Values estimated by a neural network for real and hypothetical materials (not simulated directly).

We ran ML-r2SCAN+rVV10 on Fm-3m Al(111) on Fm-3m NdSb(100) (remark: this method failed a lab check) and found that its work of separation per unit area is 1.07 J m⁻².
We ran ML-r2SCAN+rVV10 on a film of SrCuAs (10-10) on MgBe2N2 (0001) (remark: this method failed a lab check) and found that its work of separation per unit area is 0.54 J m⁻².